However they are worded, all statements below give machine-learned estimates of the named method's results, not calculations or measurements. Some random noise has been added.

In the ML-predicted DFT-HSE06 description of the W_Mo substitutional defect as a nearest neighbour of Li occupying one Mo site in molybdenum disulfide monolayer, the association energy (energy released on pairing, with all species neutral) is about 1.13 eV.
With exchange and correlation described by ML-predicted DFT-HSE06, the association energy (neutral defects, positive means attraction) for As on Ge's site next to interstitial Cr in diamond-cubic Ge (Fd-3m) is 0.4 eV.
Going by ML-predicted DFT-HSE06, the attachment energy (one extra neutral interstitial joining a neutral cluster, positive if bound) for the Cr_i defect trapped by the vacancy-centred B2V cluster in diamond-cubic Ge should be 4.17 eV.
The short answer is that the ML-predicted DFT-HSE06 binding energy (positive if they attract) (between neutral defects) for an Al interstitial defect complexed with a Na interstitial defect in diamond cubic elemental silicon is 0.6 eV.
Going by ML-predicted DFT-r2SCAN, the relaxed work of adhesion for an overlayer of thallium(0001) on rutile-type magnesium fluoride (101) with Mn at a coverage of 1.10 ML at the buried interface (remark: not checked against measurements) should be 0.0 J m⁻².
Within ML-predicted r2SCAN+rVV10, the separation energy per unit area (after relaxation, impurity kept on the side that minimizes the energy) for the iridium(111)/alumina(011̄2) (corundum type) junction incorporating 0.40 ML of Mg (remark: this method failed a lab check: a work of adhesion's change between two substrates) comes to 2.0 J m⁻².
The ML-predicted DFT-r2SCAN data give the segregation energy for the sodium/silicon(110) heterointerface hosting Ga substituting for Si (remark: an idealized interface) as -0.5 eV.
For N on Sb's site next to Si on Sb's site in zinc-blende GaSb (F-43m), we find the ML-predicted DFT-HSE06 pair binding energy for neutral pair from neutral constituents (positive means attraction) to be about -0.05 eV.
The relaxed work of separation (cost per unit area of detaching the film, with the impurity on the more favourable face) obtained with ML-predicted DFT-r2SCAN for rock salt-type lithium fluoride (110) covered first with F impurities at 7.2e14 cm⁻² and then with copper(111) (remark: not checked against measurements) is 0.59 J m⁻².
For the nickel disilicide/germanium(100) heterointerface hosting an interstitial Ru atom (remark: an idealized interface), ML-predicted DFT-r2SCAN gives the interface segregation energy (lowest-energy interface site minus semiconductor bulk site) as -3.4 eV.
The entry for interstitial Cr at the boundary between germanium(100) and a film of cadmium (remark: an idealized interface) records the ML-predicted DFT-r2SCAN minimum segregation energy (interface minus semiconductor interior, at the most favourable site) as -1.4 eV.
As for C at an interstitial site at the boundary between silicon(100) and a film of ZrNi₃ (remark: an idealized interface), the segregation energy (energy change on moving the dopant from inside the semiconductor to its most stable interface site) with ML-predicted DFT-r2SCAN comes out at -2.3 eV.
At the ML-predicted DFT-HSE06 level, the binding energy (positive if they attract) (between neutral defects) for Hf on Ge's site next to Nb on Ge's site in diamond-cubic Ge (Fd-3m) is 2.01 eV.
